Estimates from a network trained on simulations (not simulated directly).

1. B20 manganese monogermanide, (1 0 0) surface plane: ML-DFT (r2SCAN) adsorption energy of C by r2SCAN 2.78 eV